Neural-network predictions for materials that may not exist (not first-principles results).

compound, symmetry, system, method, surface formation energy [J m⁻²]
Br6 Gd1 Li3 (110), "C2, monoclinic", -, ML-r2SCAN+rVV10, 0.24
Li3 O12 V4 (010), "P1, triclinic", -, ML-r²SCAN, 0.41
Pm2YScSi2O10, P21/c, (100) surface, ML-r²SCAN, 1.08
Y2Er4Ga3H6, P4/mmm, (103) surface, ML-r²SCAN, 1.22
Co6 Fe1 Ti5 (11-20), "P-3m1, trigonal", -, ML-r²SCAN, 2.31
LiCd2AuSe2S2, Cmmm, (010) surface, ML-r²SCAN, 0.25
In1 Ru4 Si2 Ti1 (100), "P4/mmm, tetragonal", -, ML-r²SCAN, 2.03
Hf1 N5 Ti1 W2 (0001), "R3m, rhombohedral", -, ML-r²SCAN, 0.60
IrCoSn2, P2/m, (20-1) surface, ML-GGA-PBEsol, 1.41
Ba1 Ge2 Sb2 (116), "I4/mmm, tetragonal", -, ML-r²SCAN, 0.34
Li3AgTa2Nb2O12, Pn-3, (100) surface, ML-r²SCAN, 1.07
Se5 Te6 Tl5 U2 Y1 (10-12), "P3m1, trigonal", -, ML-r2SCAN+rVV10, 0.34
Ru2Pd3Sb5, Pnma, (101) surface, ML-r2SCAN+rVV10, 1.19
Mg2 Pt1 (120), "Ama2, orthorhombic", -, ML-r²SCAN, 1.16
Zn7PtSn8Sb16, P-4, (112) surface, ML-r2SCAN+rVV10, 0.66
Nb2 Si1 (10-12), "P-6m2, hexagonal", -, ML-r²SCAN, 2.33
Co1 La1 Si2 (0001), "P-3m1, trigonal", -, ML-r²SCAN, 1.47
CH₅ClNO₃PZn (001), "P2₁/c, monoclinic", -, ML-r2SCAN+rVV10, 0.37
Ag3 Mg1 Ni1 (121), "P2₁/c, monoclinic", -, ML-r²SCAN, 1.07
Ca2 In2 Pd1 (001), "C2/m, monoclinic", -, ML-r2SCAN+rVV10, 0.86
In1 O32 Ti15 (011), "Amm2, orthorhombic", -, ML-r²SCAN, 0.89
Ti19Pt3Zn8, Cm, (110) surface, ML-r²SCAN, 1.95
Cd1 Se1 (311), "F-43m, cubic", -, ML-r2SCAN+rVV10, 0.62
Co2Ni3Te, P63/m, (21-30) surface, ML-r2SCAN+rVV10, 1.25
C5 Zr1 (021), "Cmcm, orthorhombic", -, ML-r2SCAN+rVV10, 0.86
As1 Bi1 Ca2 (001), "P4/mmm, tetragonal", -, ML-r2SCAN+rVV10, 0.76
Ag2 Mn1 Pd3 (001), "Cmmm, orthorhombic", -, ML-r²SCAN, 1.38
Co3 Sc1 Tc1 Zr1 (10-11), "R3m, rhombohedral", -, ML-r²SCAN, 2.26
K6 S1 Se2 (10-12), "P-3, trigonal", -, ML-r2SCAN+rVV10, 0.32
PrScOs4, Fd-3m, (331) surface, ML-r²SCAN, 2.12
Au2 O5 Pt1 Zr1 (001), "Pnma, orthorhombic", -, ML-r2SCAN+rVV10, 1.10
Al3 Nb1 Ti4 (116), "I4/mmm, tetragonal", -, ML-r²SCAN, 2.10